# Values estimated by a neural network for possibly hypothetical materials

ML-r2SCAN meta-GGA run on monoclinic YO(OH) finished: hole mass = 1.60 m₀
ML-r²SCAN+rVV10 run on Na2LiH21C12O18 (P21/c) finished: hole mass = 7.5 m₀
ML-r²SCAN+rVV10 run on TlAlAs2S5 (P1) finished: hole mass = 1.49 m₀
ML-r²SCAN+rVV10 run on Cu1 Mg1 O4 V1 (Pmc21) finished: hole mass = 5.2 m₀
ML-HSE06 with spin-orbit coupling where it matters, averaged at 300 K, over all directions run on As2 Mg1 Si1 (I-42d), carriers: holes finished: HSE06 mean hole effective mass m_h* = 0.38 m₀
ML-r²SCAN+rVV10 run on I6 K2 Sb1 Tl1 (R3) finished: hole mass = 0.41 m₀
ML-r²SCAN, averaged at 300 K, over all directions run on Ga4SnS4 (Pa-3) finished: direction-averaged hole mass = 1.17 m₀
ML-r2SCAN meta-GGA run on Br1 H1 Sr1 (P4/nmm) finished: hole mass = 1.32 m₀
ML-r2SCAN meta-GGA run on ZnPdWO6 (P-31c) finished: hole mass = 2.69 m₀
ML-r²SCAN+rVV10 run on Au4 Ba3 La3 S8 Sc1 Se3 (P1) finished: hole mass = 0.98 m₀
ML-HSE06 with spin-orbit coupling where it matters, averaged at 300 K, over all directions run on Al2 Ho3 In1 S6 Te3 (P212121) finished: HSE06 mean hole effective mass m_h* = 1.02 m₀
ML-r2SCAN meta-GGA run on BaGdF5 (C2/c) finished: hole mass = 10.9 m₀
an ML model of a calculation of effective masses (r²SCAN on HSE06's structure, without spin-orbit coupling) run on O7 Sb4 Sn1 (Pmn21) finished: direction-averaged hole mass = 1.91 m₀
ML-r²SCAN+U run on As1 Cr1 Li4 O6 (C2) finished: hole mass = 8.5 m₀
ML-r²SCAN+rVV10 run on Fr2LuCsI6 (Fm-3m) finished: hole mass = 1.40 m₀
ML-r2SCAN meta-GGA run on Fe2OSe2 (Imm2) finished: hole mass = 1.02 m₀
ML-r²SCAN+rVV10 run on C12H14ClN4O7Re (P-1) finished: hole mass = 15.9 m₀
ML-r²SCAN+U run on F7 Ni1 Rb3 (P4/mbm) finished: hole mass = 6.2 m₀
ML-r²SCAN+rVV10 run on Cu(C4H4N2)(OCN) (P21) finished: hole mass = 3.4 m₀
ML-r²SCAN+rVV10 run on Ag4 Cu1 K7 Sb4 (Cm) finished: hole mass = 1.95 m₀
ML-r2SCAN meta-GGA run on C15H14N2O2 (P-1) finished: hole mass = 9.2 m₀
ML-r2SCAN meta-GGA run on Ag1 As1 O4 (C2/c) finished: hole mass = 3.6 m₀
ML-r²SCAN+rVV10 run on Ag1 Cd2 Ga1 S2 Se2 (Cm) finished: hole mass = 0.66 m₀
ML-r²SCAN+U run on Hf1 Lu1 O6 Ti2 (Pc) finished: hole mass = 9.2 m₀